Estimated by a model fitted to DFT

film of hexagonal NbN(10-11) on bcc Cr(111)
functional: estimated r²SCAN+rVV10
work per unit area to separate the interface into two free surfaces: 3.88 J/m2